Approximate values: calculated results with some random noise added.

In approximate hybrid DFT (HSE06), the segregation energy E_seg from the GaN interior associated with Bi replacing N at the interface between AlN and the GaN(0001) substrate (2.85×10¹⁴/cm²) is 0.01 eV.
As for P in place of As at the interface of Al0.5Ga0.5As on GaAs(001) (1.56×10¹⁴ per cm²), the segregation energy E_seg from the GaAs interior with approximate DFT (r2SCAN) comes out at about -0.1 eV.
If approximate hybrid DFT (HSE06) is used for Sb substituting for Ge or Si at the Si0.75Ge0.25/Si(110) heterointerface (1.19×10¹⁴/cm²) (remark: the alloy is an ordered stand-in), the resulting ΔE_seg (bulk Si → interface) is 0.02 eV.
In the case of Se in place of As or P at the interface of In0.5Al0.5As on InP(001) (1.43×10¹⁴ per cm²), the segregation energy E_seg from the In0.5Al0.5As interior from approximate DFT (r2SCAN) is about -0.10 eV.
With exchange and correlation described by approximate DFT (r2SCAN), the ΔE_seg (bulk Si → interface) for the Cl interstitial at the interface between GaP and the Si(001) substrate (1.69×10¹⁴/cm²) is about -0.05 eV.
The ΔE_seg (bulk Si → interface) obtained with approximate DFT (r2SCAN) for Zn replacing Ge or Si at the interface between Ge and the Si(110) substrate (0.8×10¹⁴/cm²) is -0.90 eV.
What does approximate DFT (r2SCAN) give for the segregation energy E_seg from the Si0.75Ge0.25 interior of Tl in place of Ge or Si at the interface of Si0.75Ge0.25 on Si(110) (1.19×10¹⁴ per cm²) (remark: the alloy is an ordered stand-in)? 0.07 eV.
For the chlorine interstitial at the interface between In0.25Ga0.75N and the GaN(0001) substrate (2.85×10¹⁴/cm²), the approximate hybrid DFT (HSE06) segregation energy E_seg from the In0.25Ga0.75N interior is -0.36 eV.
Method: approximate DFT (r2SCAN); property: segregation energy E_seg from the Si0.5Ge0.5 interior; structure: substitutional Te on Ge or Si sites at the Si0.5Ge0.5/Ge(001) interface (0.78×10¹⁴/cm²) (remark: the alloy is an ordered stand-in); value: 0.08 eV.
Evaluating the ΔE_seg (bulk Ge → interface) for Ga_Ge or Ga_Si at the Ge/Si0.25Ge0.75(001) heterointerface (1.59×10¹⁴/cm²) (remark: the alloy is an ordered stand-in) with approximate DFT (r2SCAN) gives -0.03 eV.
We report the approximate hybrid DFT (HSE06) segregation energy E_seg from the In0.5Al0.5As interior for interfacial N occupying As or P lattice sites in the In0.5Al0.5As/InP(001) heterostructure (1.43×10¹⁴/cm²) as about 0.20 eV.
The value we adopt for the approximate hybrid DFT (HSE06) segregation energy E_seg from the In0.5Ga0.5As interior of interfacial Zn occupying Ga or In lattice sites in the In0.5Ga0.5As/InP(001) heterostructure (1.43×10¹⁴/cm²) is 0.09 eV.
The approximate DFT (r2SCAN) functional places the segregation energy E_seg from the GaAs interior for P replacing As at the interface between Al0.25Ga0.75As and the GaAs(001) substrate (1.56×10¹⁴/cm²) at 0.0 eV.
Property: ΔE_seg (bulk Ge → interface); system: P in place of Ge or Si at the interface of Si0.5Ge0.5 on Ge(001) (1.55×10¹⁴ per cm²) (remark: the alloy is an ordered stand-in); approximate DFT (r2SCAN) value: -0.3 eV.
Modelling interfacial Mg occupying Ga or In lattice sites in the In0.5Ga0.5P/GaAs(001) heterostructure (1.56×10¹⁴/cm²) with approximate DFT (r2SCAN), one finds that the segregation energy E_seg from the GaAs interior is -0.18 eV.
If you need the ΔE_seg (bulk Ge → interface) for the Li interstitial at the interface between GaAs and the Ge(110) substrate (1.46×10¹⁴/cm²), approximate hybrid DFT (HSE06) gives -0.01 eV.
In this work, the segregation energy E_seg from the In0.5Al0.5P interior for Te replacing P at the interface between In0.5Al0.5P and the In0.5Ga0.5P(001) substrate (1.55×10¹⁴/cm²) at the approximate DFT (r2SCAN) level is -0.05 eV.
Evaluating the ΔE_seg (bulk Ge → interface) for substitutional Mg on Ge or Si sites at the Si0.5Ge0.5/Ge(001) interface (1.55×10¹⁴/cm²) (remark: the alloy is an ordered stand-in) with approximate DFT (r2SCAN) gives about 0.03 eV.
